Rough figures, taken from calculations and perturbed at random

Ga2O3 (space group C2/m), La interstitial, q = +3, β-phase by approximate r2SCAN (remark: r2SCAN's barrier changed by +0.32 eV from the smaller supercell to the larger, so it may not be converged in the cell's size; In r2SCAN a form with the displaced host atom further from the guest, or the host further rearranged, lies up to 0.8 eV below the lowest compact form; The r2SCAN search in 90 sites also met a path whose top is at only about 1.1 eV) -> hopping barrier for long-range diffusion (along [0 1 0]) 2.49 eV